Surrogate-model predictions

baddeleyite-type HfO2, C on the Hf site paired with interstitial Cu
functional: surrogate HSE06
binding energy of the +2 complex: 1.66 eV

h-BN, nearest-neighbor pair of substitutional P on the N sublattice and Na replacing a B atom
functional: estimated HSE06
binding energy for Na_B(0) + P_N(+2) + h⁺ → Na_B–P_N(+3): 6.56 eV

4H-SiC in P63mc, Ti on Si's site next to vanadium (V, which isn't a vacancy) on Si's site
functional: surrogate HSE06
pair binding energy (neutral defects, isolated defects minus complex): 0.21 eV

wurtzite GaN, first-neighbour pair formed by S at a site normally held by N and a single Fe interstitial
functional: surrogate HSE06
neutral complex dissociation energy: 0.03 eV

low quartz (SiO2), first-neighbour pair formed by an extra Cu atom between lattice sites and one F atom in place of a host O atom
functional: ML-HSE06
binding energy (positive if they attract) (F_O(-1) + Cu_i(-1) → F_O–Cu_i(-2)): 0.07 eV

zinc-blende SiGe, Al on the Ge site next to O at a Ge site, an ordered alloy
functional: ML-estimated HSE06
binding energy when E_F lies at the conduction band's bottom: 0.44 eV

monoclinic ZrO2, Cl_O-K_i complex
functional: ML-predicted HSE06
charge-conserving binding energy for Cl_O(+1) + K_i(+1) → Cl_O–K_i(+2): 0.01 eV

zinc-blende GaP in F-43m, interstitial Co next to Zr substituting for Ga
functional: ML-predicted HSE06
charge-neutral pair binding energy: 0.77 eV

Hf0.5Zr0.5O2 in hafnia's polar orthorhombic form, with Hf and Zr in alternate (001) planes, Be_Hf-Zn_Hf pair
functional: estimated HSE06
binding energy in the neutral charge state: 1.67 eV

α-Al2O3, Cl at a site normally held by O paired with Sr at a site normally held by Al at nearest-neighbour distance
functional: ML-estimated HSE06
binding energy for all-neutral constituents: 8.05 eV

fluorite CaF2, substitutional yttrium on the calcium sublattice beside copper in place of one calcium atom
functional: estimated HSE06
binding energy at E_F = mid-gap: 0.63 eV

CuAu-I ordered InGaAs2 in P-4m2, complex of Al substituting for Ga and a Sb_In substitution, an ordered alloy
functional: estimated HSE06
binding energy at E_F = the conduction band's bottom: -0.04 eV

zircon-type ZrSiO4, complex of the S-on-O substitution and P occupying one Si site at nearest-neighbour separation
functional: ML-estimated HSE06
binding energy (positive if they attract) (P_Si(+1) + S_O(0) → P_Si–S_O(+1)): 0.29 eV

β-Si3N4, 1NN complex of a single Fe atom replacing Si with Li occupying one Si site
functional: ML-estimated HSE06
binding energy (positive if they attract) (Fe_Si(-1) + Li_Si(-1) → Fe_Si–Li_Si(-2)): 0.31 eV

wurtzite ZnO in P63mc, Na on Zn's site next to Ti on Zn's site
functional: ML-estimated HSE06
binding energy (Fermi level at mid-gap): 1.13 eV

wurtzite AlN, nearest-neighbor pair of tungsten replacing an aluminum atom and arsenic substituting for nitrogen
functional: ML-predicted HSE06
neutral-state association energy: 0.95 eV

zinc-blende ZnS, Ge_Zn-Sc_Zn pair
functional: ML-estimated HSE06
binding energy for E_F pinned at the valence band's top: -0.7 eV

diamond cubic Si in Fd-3m, interstitial Fe next to interstitial vanadium (V, which isn't a vacancy)
functional: surrogate HSE06
pair binding energy (energy cost of separating the pair) for neutral defects: 0.74 eV

β-Ga2O3, O atom at an interstitial site beside B on the Ga site
functional: ML-predicted HSE06
stabilization energy of the pair in B_Ga(0) + O_i(0) → B_Ga–O_i(0): 0.78 eV

periclase (MgO), C on O's site next to Na on Mg's site
functional: surrogate HSE06
binding energy for E_F pinned at the valence band's top: 2.83 eV

rutile TiO2 in P42/mnm, As_Ti-H_i complex
functional: ML-HSE06
complex binding energy for total charge +2: 0.11 eV

zinc-blende GaAs in F-43m, Sc on the Ga site paired with a Cr interstitial
functional: ML-predicted HSE06
reaction energy gain for Sc_Ga(0) + Cr_i(+1) → Sc_Ga–Cr_i(+1): 0.23 eV

fluorite CeO2, Ce_i defect directly beside As substituting for Ce
functional: surrogate HSE06
binding energy associated with As_Ce(+1) + Ce_i(+3) → As_Ce–Ce_i(+4): 0.61 eV

rutile GeO2 in P42/mnm, silver atom occupying a germanium site next to a hydrogen interstitial
functional: ML-predicted HSE06
binding energy (positive if they attract) (between neutral defects): 3.89 eV